Surrogate-model predictions for possibly hypothetical materials.

ML-r2SCAN run on orthorhombic V2MnSi6 in P2221, orthorhombic finished: interband ε2 (3 eV) = 19.0
ML-r2SCAN run on Rb3Mg2H7 in I4/mmm finished: distance to the next valence band = 0.071 eV